Properties predicted by machine learning:

Q: What does an ML model of a dielectric-dependent hybrid with spin–orbit coupling give for the junction between β-Ga1.25Al0.75O3 and β-ScInO3, (−201) orientation, at the in-plane lattice constant of β-AlGaO3 (remark: this method failed a lab check)?
A: The band offset CBM(second layer) − CBM(first layer) is -0.24 eV.

Q: What does an ML model of a dielectric-dependent hybrid with spin–orbit coupling give for BaHf0.75Ti0.25O3/LaSc0.25In0.75O3 on Ba0.5Sr0.5Hf0.25Sn0.75O3(001) (remark: this method failed a lab check)?
A: The band offset CBM(second layer) − CBM(first layer) is 1.24 eV.

Task: estimate the ML model of a dielectric-dependent hybrid with spin–orbit coupling result for SrSnO3/LaScO3 on PbSnO3(001) (remark: this method failed a lab check).
Answer: band offset CBM(second layer) − CBM(first layer) 2.56 eV

Q: What does an ML model of a dielectric-dependent hybrid with spin–orbit coupling give for β-Al0.75In0.5Ga0.75O3/β-Al1.5In0.25Ga0.25O3 on β-Al0.25In0.25Ga1.5O3(010) (remark: this method failed a lab check)?
A: The band offset CBM(second layer) − CBM(first layer) is 0.97 eV.

Q: What does an ML model of a dielectric-dependent hybrid with spin–orbit coupling give for BaZr0.75Sn0.25O3/SrZr0.75Ti0.25O3 on LaGaO3(001) (remark: this method failed a lab check)?
A: The band offset CBM(second layer) − CBM(first layer) is -0.78 eV.

Task: estimate the ML model of a dielectric-dependent hybrid with spin–orbit coupling result for β-Al0.5Ga1.5O3/β-In0.5Ga1.5O3 on β-Al0.5In0.5GaO3(010) (remark: this method failed a lab check).
Answer: band offset CBM(second layer) − CBM(first layer) -0.79 eV

Task: estimate the ML model of a dielectric-dependent hybrid with spin–orbit coupling result for the junction between β-Al1.25In0.5Ga0.25O3 and β-Al1.25In0.25Ga0.5O3, (−201) orientation, at the in-plane lattice constant of β-AlGaO3 (remark: this method failed a lab check).
Answer: band offset CBM(second layer) − CBM(first layer) 0.20 eV

Task: estimate the ML model of a dielectric-dependent hybrid with spin–orbit coupling result for the junction between Sr0.5Pb0.5Sn0.75Ti0.25O3 and lead titanate, (001) orientation, at the in-plane lattice constant of KNbO3 (remark: this method failed a lab check).
Answer: band offset CBM(second layer) − CBM(first layer) -1.20 eV

Q: What does an ML model of a dielectric-dependent hybrid with spin–orbit coupling give for β-Al1.25Ga0.75O3/β-Al1.5In0.5O3 on β-Al0.75Ga1.25O3(−201) (remark: this method failed a lab check)?
A: The band offset CBM(second layer) − CBM(first layer) is -0.14 eV.

Task: estimate the ML model of a dielectric-dependent hybrid with spin–orbit coupling result for the junction between β-Ga1.25Al0.75O3 and β-Al0.25In0.25Ga1.5O3, (−201) orientation, at the in-plane lattice constant of β-AlGaO3 (remark: this method failed a lab check).
Answer: band offset CBM(second layer) − CBM(first layer) -0.57 eV

Task: estimate the ML model of a dielectric-dependent hybrid with spin–orbit coupling result for SrHfO3/BaTiO3 on SrTiO3(001) (remark: this method failed a lab check).
Answer: band offset CBM(second layer) − CBM(first layer) -2.38 eV

Task: estimate the ML model of a dielectric-dependent hybrid with spin–orbit coupling result for the junction between β-Al0.75In0.5Ga0.75O3 and β-Ga0.75Al1.25O3, (−201) orientation, at the in-plane lattice constant of β-Al0.5Ga1.5O3 (remark: this method failed a lab check).
Answer: band offset CBM(second layer) − CBM(first layer) 0.93 eV